Predictions of a model fitted to DFT

Calculations on Ag3PSeO3 (space group R3c) (at 300 K) with ML-DFT-r2SCAN yield a κL (isotopically pure) of 0.52 W/(m·K).